Estimates from a network trained on simulations for materials that may not exist (not calculations).

[ML-r2SCAN meta-GGA] triclinic Ba13Au2 in P-1, Au–Ba exchange defect, charge: 0: antisite pair formation energy (nearby sites) = 1.32 eV
[ML-r2SCAN+rVV10] cubic CaAuBi, Au–Bi exchange defect, charge: 0: antisite pair formation energy (nearby sites) = 3.56 eV
[ML-r2SCAN meta-GGA] TiCrAs in P-42m, As and Cr on each other's sites, charge: 0: antisite pair formation energy (nearby sites) = 2.92 eV
[ML-r2SCAN meta-GGA] rhombohedral Hf2Ta17Bi3Mo12Pt12 in R3m, Bi–Ta exchange defect, charge: 0: antisite pair formation energy (nearby sites) = 1.32 eV
[ML-r2SCAN+rVV10] Pd3As2S8 in P4322, As and S on each other's sites, charge: 0: antisite pair formation energy (nearby sites) = 1.79 eV
[ML-r2SCAN meta-GGA] orthorhombic Cu3InO6 in Cmmm, Cu–In exchange defect, charge: 0: antisite pair formation energy (nearby sites) = 0.89 eV
[ML-r2SCAN meta-GGA] TiNbBi2 in P63/mmc, Ti and Nb on each other's sites, charge: 0: antisite pair formation energy (nearby sites) = 0.17 eV
[ML-r2SCAN meta-GGA] tetragonal Ac4C2SeS in I-4, C–S exchange defect, charge: 0: antisite pair formation energy (nearby sites) = 1.95 eV
[ML-r2SCAN meta-GGA] triclinic MgCuAgAu in P-1, Cu–Au exchange defect, charge: 0: antisite pair formation energy (nearby sites) = 0.11 eV
[ML-r2SCAN meta-GGA] rhombohedral Ca3Si9B36Mn in R3m, B–Si exchange defect, charge: 0: antisite pair formation energy (nearby sites) = 1.57 eV
[ML-r2SCAN meta-GGA] orthorhombic TbPdAs2 in Pnma, Pd–As exchange defect, charge: 0: antisite pair formation energy (nearby sites) = 1.74 eV
[ML-r2SCAN+rVV10] tetragonal HgSrS2 in I-42d, Hg–Sr exchange defect, charge: 0: antisite pair formation energy (nearby sites) = 1.03 eV